Values estimated by a neural network for real and hypothetical materials (not calculations).

R-3c In5Cl9(10-11)/P-43m Cu3TaSe4(110) heterostructure | ML-r2SCAN+rVV10 with HSE06 band edges | valence band step from Cu3TaSe4 to In5Cl9: -1.94 eV
P-4m2 AlGaAs2(100) [zincblende (110)]/R-3m YOF(0001) heterostructure | ML-r2SCAN+rVV10 with HSE06 band edges | valence band step from YOF to AlGaAs2: 3.87 eV
Pm-3m BaZrO3(110)/Fd-3m ZnAl2O4(100) heterostructure | ML-r2SCAN+rVV10 with HSE06 band edges | valence band step from ZnAl2O4 to BaZrO3: 0.48 eV
Immm LiC(112)/Ibam SiS2(100) heterostructure | ML-r2SCAN+rVV10 with HSE06 band edges | valence band step from SiS2 to LiC: 0.41 eV
P2/c ScNbO4(010) on Cmcm TlH(010) | ML-r2SCAN+rVV10 with HSE06 band edges | valence band step from TlH to ScNbO4: -3.30 eV
F-43m YNiSb(110)/P-4m2 AlInAs2(100) [zincblende (110)] heterostructure, lattice match 2 | ML-r2SCAN+rVV10 with HSE06 band edges | valence band step from AlInAs2 to YNiSb: 0.77 eV
P63/mmc MoS2(0001)/Pnma SrCaSi(001) heterostructure | ML-r2SCAN+rVV10 with HSE06 band edges | valence band step from SrCaSi to MoS2: -0.88 eV
Pnma GeSe(100) on Fm-3m Li2O(111) | ML-r2SCAN+rVV10 with HSE06 band edges | valence band step from Li2O to GeSe: 0.85 eV